These calculated values have been blurred a little, so none is exact

compound & space group & system & theory & remark & result \\
\hline
tin oxide (SnO$_2$) & P4$_2$/mnm, no. 136 & diffusion of interstitial Br, rutile, -1 charge state & approximate r2SCAN & In r2SCAN a form with the displaced host atom further from the guest, or the host further rearranged, lies up to 0.5 eV below the lowest compact form & migration barrier along [0 0 1] 0.14 eV \\
TiO2 & I41/amd & Cl migration by the vacancy mechanism, anatase, on O's site, paired with a vacancy of O, charge +3 & approximate HSE06 & The r2SCAN search in 96 sites also met a path whose top is at only about 1.5 eV & barrier to long-range migration in three dimensions 2.21 eV \\
zinc oxide (ZnO) & - & diffusion of interstitial C, +4 charge state & approximate r2SCAN & - & migration energy for two-dimensional diffusion in the (0 0 1) plane 1.4 eV \\
GeO2 & P42/mnm & Ag migration by the interstitial mechanism, rutile, charge +1 & approximate HSE06 & - & migration barrier along [0 0 1] 0.32 eV \\